Predictions of a model fitted to DFT for materials that may not exist:

Within ML-r2SCAN, tetragonal manganese hafnium nitride MnHfN2 (space group I41/amd, #141) is found to have an elastic shear modulus of 126 GPa. Within ML-r2SCAN, cubic Ba4Ta2AgB2Sb3O20 (space group Im-3m, #229) (temperature: 300) is found to have a directionally averaged lattice thermal conductivity κl at 300 K for a monoisotopic composition (Peierls–Boltzmann equation, r2SCAN) of 2.35 W/m-K. Within an ML model of a dielectric-dependent hybrid + SOC, Ba0.5Ca0.5Hf0.25Sn0.75O3/CaHfO3 on LaAl0.25In0.75O3(001) (remark: this method failed a lab check) is found to have a band offset VBM(Ba0.5Ca0.5Hf0.25Sn0.75O3) − VBM(CaHfO3) of -0.29 eV. The (110) facet of orthorhombic intermetallic Co5Ni3 (space group Cmmm, #65) was studied in ML-r2SCAN, where its work function Φ equals 4.54 eV. The (010) facet of orthorhombic mercury beryllium selenide HgBeSe2 (space group Amm2, #38) was studied in ML-r2SCAN+rVV10, where its surface energy equals 0.33 J/m2. Within ML-r2SCAN, a neutral Cd vacancy (VCd) in triclinic Na18Cd11Sn9AsHS39 (space group P1, #1) (Cd-rich) is found to have a defect formation enthalpy ΔHf of 1.82 eV. Y3Ge5(001) grown on Mg(0001) was studied in ML-r2SCAN+rVV10 (remark: this method failed a lab check), where its interface separation energy equals 1.47 J/m2. tetragonal barium copper tungsten oxide Ba2CuWO6 (space group I4/mmm, #139) was studied in ML-r2SCAN+U, where its elastic shear modulus equals 64 GPa. Ag(001) on SiO2(0001) (quartz type) was studied in ML-r2SCAN+rVV10 with HSE06 band edges, where its ΦBn equals 1.93 eV. Within ML-r2SCAN, CsGd(CO3)2 (space group P-1) (remark: without LO-TO splitting) is found to have a highest optical phonon frequency at Γ of 1572 cm-1. Within ML-r2SCAN+rVV10 with HSE06 band edges, the Nb2CS2/1L-WSSe (S side down) junction (remark: this method failed a lab check) is found to have a ΦBn of 1.51 eV. hexagonal Sr2C12Zn7 (space group P-6, #174) was studied in ML-r2SCAN, where its Drude plasma frequency equals 2.98 eV. CoNi2Cu4 (space group R-3m) was studied in ML-r2SCAN, where its resistivity ρ at 300 K equals 4.14 uOhm cm. Within ML-r2SCAN+rVV10, amorphous In56Ni24Te20 oxide (remark: a learned potential made the glass) is found to have a formation energy per atom of -1.66 eV/atom. Within ML-r2SCAN, a neutral Be vacancy (VBe) in cubic beryllium manganese sulfide Be15MnS16 (space group I-43m, #217) (Be-rich) is found to have a defect formation enthalpy ΔHf of 3.96 eV. Ni(111) on LaScO3(100) (orthorhombic perovskite structure) was studied in ML-r2SCAN+rVV10 with HSE06 band edges, where its ΦBn equals 2.43 eV. Within ML-r2SCAN+rVV10, monoclinic Na2Ag3Br4Cl4 (space group C2/m, #12) is found to have an enthalpy of formation of -0.90 eV/atom. MnAlTiO5 (space group P21/c) was studied in ML-HSE06, where its estimated bandgap energy equals 3.02 eV. the Sr0.5Ca0.5Zr0.25Ti0.75O3–KSb0.5Ta0.5O3 heterointerface, pseudomorphic on BaSnO3(001) was studied in an ML model of a dielectric-dependent hybrid + SOC (remark: this method failed a lab check), where its band offset VBM(Sr0.5Ca0.5Zr0.25Ti0.75O3) − VBM(KTa0.5Sb0.5O3) equals 0.45 eV. A Cl dopant on a Te site (ClTe) in tetragonal gallium telluride Ga2Te5 (space group I4/m, #87) was studied in ML-HSE06 (remark: further charges may be stable), where its (+1/0) donor level above the valence band equals 1.30 eV. Within ML-r2SCAN+rVV10, TmIn3(110) grown on AlGaN2(100) [wurtzite (11-20)] (remark: this method failed a lab check) is found to have an interface separation energy of 1.88 J/m2. Tl(0001) on wurtzite-structured GaN(10−10) was studied in ML-r2SCAN+rVV10 with HSE06 band edges, where its ΦBn equals 1.26 eV. Within ML-r2SCAN, orthorhombic barium palladium arsenide BaPd2As2 (space group Cmmm, #65) is found to have an estimated bandgap energy of 0.00 eV. Within ML-r2SCAN+rVV10, amorphous Zr66Si19Mo15 oxide (remark: a learned potential made the glass) is found to have a formation energy per atom of -3.28 eV/atom. Within ML-r2SCAN, a-Si51H49 (density 2.651 g/cm³) (remark: a learned potential made the glass) is found to have a low-frequency dielectric constant of 14.3. Within ML-HSE06, rhombohedral Ag3TeS3Br (space group R3m, #160) is found to have an estimated bandgap energy of 2.19 eV. rhombohedral praseodymium zirconium fluoride PrZr3F15 (space group R3m, #160) was studied in ML-HSE06 (remark: 4f levels left out), where its estimated bandgap energy equals 8.28 eV. TiN(001) on B-type pentoxide-structured Nb2O5(110) was studied in ML-r2SCAN+rVV10 with HSE06 band edges, where its ΦBn equals 0.55 eV. the Pt(111)/1L-GeS junction was studied in ML-r2SCAN+rVV10 with HSE06 band edges (remark: this method failed a lab check), where its ΦBn equals 1.17 eV. The (100) facet of tetragonal intermetallic TiWCu (space group I4mm, #107) was studied in an ML model of the study of adsorption in HSE06 (starting from r2SCAN's structures), where its HSE06-calculated sulfur adsorption energy ΔE_S equals -3.73 eV. a-Sb37Te47Si16 was studied in ML-r2SCAN+rVV10 (remark: a learned potential made the glass), where its density equals 5.30 g/cm³. orthorhombic intermetallic LiCu24In7 (space group Imm2, #44) was studied in ML-r2SCAN, where its elastic shear modulus equals 40.2 GPa.